crystal  space group  method  reflectance (450 nm) [%]
Cu2GeGa  Fm-3m  ML-r2SCAN meta-GGA  76.3